Rough figures, taken from calculations and perturbed at random.

Estimated segregation energy from bulk GaAs for F_i at the In0.25Ga0.75As/GaAs(001) heterointerface (1.56 × 10¹⁴ atoms per square centimeter) (approximate hybrid DFT (HSE06)): -0.26 eV.
The short answer is that the approximate HSE06 + spin-orbit coupling barrier height for holes going from AlAs0.3125P0.6875 to Al0.3125Ga0.6875As0.625P0.375 for the AlAs0.3125P0.6875/Al0.3125Ga0.6875As0.625P0.375 interface, (001) orientation, at the in-plane lattice constant of GaAs is about -0.43 eV.
For a system consisting of BiOCl on WSSe, the approximate r²SCAN+rVV10 with HSE06 band edges barrier height for electrons going from WSSe to BiOCl is -1.1 eV.
Applied to the KNbO3/PbTiO3 interface, (001) orientation, at the in-plane lattice constant of KNbO3, approximate dielectric-dependent hybrid + spin-orbit coupling gives the barrier height for holes going from KNbO3 to PbTiO3 as about -1.23 eV.
If approximate dielectric-dependent hybrid + spin-orbit coupling is used for the PbTiO3/SrTi0.25Ge0.75O3 interface, (001) orientation, at the in-plane lattice constant of SrTiO3, the resulting barrier height for holes going from PbTiO3 to SrTi0.25Ge0.75O3 is 1.18 eV.
For the n-type Schottky barrier for phosphorene monolayer contacted by Sc(10-10) (remark: the sheet didn't stay whole; this method failed a lab check: a barrier's change between two contacts, against spectra), the approximate r²SCAN+rVV10 with HSE06 band edges value is 1.2 eV.
